α-SrAl2O4, beryllium at the aluminum position (Be_Al)
functional: ML-DFT-HSE06
remark: further charges may be stable
acceptor ionization energy (0/-1): 1.20 eV

BaLa2Si2O7F2 in #12, nitrogen at the oxygen position (N_O)
functional: ML-DFT-HSE06
remark: further charges may be stable
acceptor ionization energy (0/-1): 2.33 eV

LaBi3O6 in P6/m, La on O's site
functional: ML-DFT-HSE06
remark: further charges may be stable
acceptor ionization energy (0/-1): 2.83 eV

Li2InGaSe4 (lithium indium gallium selenide) in #82, phosphorus at the selenium position (P_Se)
functional: ML-DFT-HSE06
remark: further charges may be stable
acceptor ionization energy (0/-1): 1.28 eV

Ag2BeSnS4 (silver beryllium tin sulfide) in #82, nitrogen at the sulfur position (N_S)
functional: ML-r2SCAN with HSE06 band edges
remark: further charges may be stable
acceptor ionization energy (0/-1): 0.65 eV

BaZrO3 in Pm-3m, Nb on Zr's site
functional: ML-DD-RSH-CAM
remark: further charges may be stable
acceptor ionization energy (0/-1): 5.02 eV

Cu2MgSiTe4 in I-42m, Sc on Mg's site
functional: ML-r2SCAN+rVV10 with HSE06 band edges
remark: further charges may be stable
acceptor ionization energy (0/-1): 1.51 eV

Ba2O(CN2) in I-4, F on O's site
functional: ML-DD-RSH-CAM
remark: further charges may be stable
acceptor ionization energy (0/-1): 5.57 eV

Y2O2(O2) in #12, nitrogen at the oxygen position (N_O)
functional: ML-r2SCAN with HSE06 band edges
remark: further charges may be stable
acceptor ionization energy (0/-1): 2.76 eV

K3Ag3Bi2 in R-3m, Bi on Ag's site
functional: ML-r2SCAN with HSE06 band edges
remark: further charges may be stable
acceptor ionization energy (0/-1): 1.40 eV

Mn3O(SO4)2 in #11, copper at the manganese position (Cu_Mn)
functional: ML-DFT-HSE06
remark: further charges may be stable
acceptor ionization energy (0/-1): 2.07 eV

CsPt2S3 in R-3m, N on S's site
functional: ML-r2SCAN with HSE06 band edges
remark: further charges may be stable
acceptor ionization energy (0/-1): 1.60 eV